Task: estimate the ML-HSE06 result for Rb4Ge4I9Br3 (space group P2221).
Answer: estimated E$_g$ 2.21 eV

Q: What does ML-HSE06 give for Li$_4$Sn$_3$S$_8$ (space group No. 166)?
A: The estimated E$_g$ is 1.92 eV.

Task: estimate the ML-HSE06 result for Bi$_2$AsO$_3$ (space group No. 164).
Answer: estimated E$_g$ 0.24 eV

Q: What does ML-HSE06 give for SrSn6Sb5AuSe9 (space group Cm)?
A: The estimated E$_g$ is 0.25 eV.

Q: What does ML-HSE06 give for Na2CeSb2S6 (space group C2/m)?
A: The estimated E$_g$ is 1.28 eV.

Task: estimate the ML-HSE06 result for K12O5Cl2 (space group Pm).
Answer: estimated E$_g$ 2.35 eV

Q: What does ML-GW (G0W0 from r²SCAN) give for K3NdSb2S8 (space group C2/c) (remark: 4f levels left out)?
A: The estimated E$_g$ is 3.65 eV.

Q: What does ML-HSE06 give for C$_6$H$_9$GdO$_9$ (space group No. 4)?
A: The estimated E$_g$ is 6.40 eV.

Q: What does ML-HSE06 give for Ba2PdAl2Si3Se12 (space group I4/mcm)?
A: The estimated E$_g$ is 2.30 eV.

Task: estimate the ML-HSE06 result for Ag2MgHfO4 (space group Pbcn).
Answer: estimated E$_g$ 3.19 eV

Q: What does ML-DD-r²SCANH with spin-orbit coupling give for Rb$_2$PdS$_2$ (space group No. 71)?
A: The estimated E$_g$ is 2.60 eV.

Task: estimate the ML-HSE06 result for Y$_2$Mn$_2$Te$_3$Se$_2$S$_2$ (space group No. 10).
Answer: estimated E$_g$ 0.00 eV

Q: What does ML-HSE06 give for Sr$_5$Y$_4$Au$_6$O$_{20}$ (space group No. 59)?
A: The estimated E$_g$ is 3.21 eV.

Q: What does ML-HSE06 give for Mn$_7$CrIn$_{16}$Fe$_8$O$_{48}$ (space group No. 14)?
A: The estimated E$_g$ is 2.21 eV.

Task: estimate the ML-HSE06 result for BaSrLi$_3$CuH$_8$ (space group No. 14).
Answer: estimated E$_g$ 3.03 eV

Task: estimate the ML-HSE06 result for CsCaScF$_6$ (space group No. 74).
Answer: estimated E$_g$ 8.60 eV

Task: estimate the ML-HSE06 result for Zr$_4$Ti$_3$Nb$_2$Sb$_{12}$Pt$_{12}$ (space group No. 1).
Answer: estimated E$_g$ 0.99 eV

Q: What does ML-HSE06 give for Sr$_3$Ac$_2$UO$_9$ (space group No. 164)?
A: The estimated E$_g$ is 3.59 eV.

Q: What does ML-HSE06 give for TlPuO$_4$ (space group No. 14)?
A: The estimated E$_g$ is 2.52 eV.

Q: What does ML-G0W0 with spin-orbit coupling give for Ra2BiSb3O11 (space group P21/m)?
A: The estimated E$_g$ is 3.46 eV.

Q: What does ML-HSE06 give for Tl$_2$Ni$_2$SnPb (space group No. 13)?
A: The estimated E$_g$ is 0.00 eV.

Q: What does ML-HSE06 give for NaAcS$_2$ (space group No. 166)?
A: The estimated E$_g$ is 3.58 eV.

Q: What does ML-HSE06 give for C6H20Br2I2O2 (space group P-1)?
A: The estimated E$_g$ is 4.85 eV.

Q: What does ML-DD-r²SCANH with spin-orbit coupling give for RaTiO$_3$ (space group No. 140)?
A: The estimated E$_g$ is 3.55 eV.

Q: What does ML-HSE06 give for Rb2SnAs2Se6 (space group P-3)?
A: The estimated E$_g$ is 1.20 eV.

Task: estimate the ML-HSE06 result for MgRhF$_6$ (space group No. 12).
Answer: estimated E$_g$ 2.31 eV

Q: What does ML-HSE06 give for ZnAlSbSe (space group No. 160)?
A: The estimated E$_g$ is 1.17 eV.

Q: What does ML-HSEsol give for ZnZrMo3O12 (space group Pna21)?
A: The estimated E$_g$ is 4.91 eV.

Q: What does ML-HSE06 give for Lu$_3$Sb$_2$Se (space group No. 63)?
A: The estimated E$_g$ is 0.00 eV.

Task: estimate the ML-HSE06 result for Zr$_2$NiSbPPd (space group No. 51).
Answer: estimated E$_g$ 0.00 eV

Q: What does ML-HSE06 give for Ba$_6$Y$_2$Co$_4$O$_{15}$ (space group No. 13)?
A: The estimated E$_g$ is 3.00 eV.

Task: estimate the ML-HSE06+D3 result for Mg3SnGe2Te6 (space group P-3m1).
Answer: estimated E$_g$ 0.27 eV